Estimates, from a fitted model

For each compound: ML-estimated ΔH_f [eV per atom]; ML-estimated thermal conductivity [W/mK]; ML-estimated atomic volume [Å³]; ML-estimated melting point [K]; ML-estimated Debye temperature θ_D [K]
EuIO5 | -1.56 3.12 14.0 1107 300
TiSeO | -2.18 4.20 17.2 1490 298
BiNi3 | -0.02 17.2 13.9 1228 250
Tl24Mn2Ge3Se20 | -0.42 0.432 29 778 118
K2O5 | -0.82 1.31 17.3 607 249
Cr2Ta2C3 | -0.44 14.6 10.7 2470 503
Li6MoPd2F18 | -2.57 1.76 11.1 759 372
Rb3Sb2F9 | -2.71 0.84 18.8 726 195
GeH2SO5 | -1.41 3.13 10.6 653 412
I4/mmm K2CuO2 | -1.29 2.64 18.3 1150 298
CsCo2Cl5 | -1.40 0.95 26 780 174
MnMgPr2O6 | -3.15 2.91 11.6 2098 475
TeRh2O6 | -1.04 17.4 10.9 1557 491
MoCdTiO6 | -2.28 2.27 12.2 1397 398
copper(II) iodide (CuI2) | -0.23 1.48 32 649 134
Co4O11Ti3Zn | -2.32 2.88 10.4 1659 541